Estimates, from a fitted model

For each compound: ML-estimated Young's modulus [GPa]; ML-estimated Debye temperature Θ_D [K]; ML-estimated volume per atom [Å³]
Pt0.58Ni0.42 (Fm-3m) 223, 300, 13.5
Ge7W6Co16 (No. 225) 199, 310, 12.3
Gd2SnNi2 94, 240, 20
Hf3SiC2 320, 460, 14.3
Hf2Zr3C2N3 419, 550, 12.3
Au0.33Fe0.335Ge0.201P0.134 104, 220, 14.8
Al5Co4O 256, 600, 11.8
AsIr3 301, 300, 14.4
SrGd2Y2O7 171, 430, 14.6
V0.55Ti0.45C 485, 910, 9.7
Zr0.8V0.2Te 128, 280, 23
RbSbZnS3 32.5, 190, 27
ErAl6 110, 420, 18.7
MnSN2 74, 370, 14.0
Ir3ScC 284, 340, 13.5
EuHo2TaO7 212, 400, 13.2
Nb0.21Ti0.79Se2 59, 230, 22
La2Cu3Ge6 123, 320, 18.8
ErVS4 60, 270, 22
Nb8.1Co4.9 218, 370, 15.1
Ti0.4Nb0.6Ge2 255, 460, 16.2
Nb2.38Co0.62 166, 320, 16.5
NiTaN 326, 410, 10.9
Ni5S0.16O0.84 189, 410, 10.7
TiFe4Te12 83, 250, 24
Fe3.73Ge0.27O0.95 132, 330, 11.5
Ho2Co12Bi7 119, 240, 16.8
EuTi12Fe2Co12Si23 262, 580, 13.2
Ba0.04Nb0.96CoSb 182, 340, 17.6
EuGa6 76, 260, 21
AgSbO2 45.3, 210, 16.2
Ti0.24V0.76C 471, 940, 9.5